The following values are all machine-learning estimates of the named functional's results, rather than calculations or measurements. Some random noise has been added.

Estimated HSE06 hybrid DFT predicts the binding energy (positive if they attract) (between neutral defects) for a pair made of a Pd interstitial defect and a S-on-Se substitution in 2H-tungsten(IV) selenide to be about 0.55 eV.
Property: interfacial segregation energy (energy at the preferred interface site, taking the semiconductor interior as zero); system: vanadium at an interstitial site at the ReSi/Si(111) interface (remark: an idealized interface); estimated r2SCAN meta-GGA value: about -1.85 eV.
Estimated r2SCAN meta-GGA interfacial dopant segregation energy for substitutional carbon at the interface that Ge(001) forms with a-Zr$_{0.8}$Sc$_{0.2}$O$_{1.9}$ (remark: an idealized interface; a learned potential made the glass): about -0.9 eV.
Next is Sn(100) bonded to ζ-Fe2N-structured W$_2$C(111) with sulfur at 7.1 atoms per nm² in between (remark: not checked against measurements), where estimated r2SCAN meta-GGA puts the relaxed film-substrate work of separation at about 0.8 J/m^2.
For the interface segregation energy for the Au_i defect at the interface that Si(111) forms with ZrCu$_5$ (remark: an idealized interface), the estimated r2SCAN meta-GGA value is about -2.4 eV.
Using estimated HSE06 hybrid DFT, we find that the binding energy (positive if they attract) (between neutral defects) for a defect pair of substitutional antimony on the boron site and substitutional fluorine on the nitrogen site in h-BN (P6₃/mmc, no. 194) is about 4.4 eV.
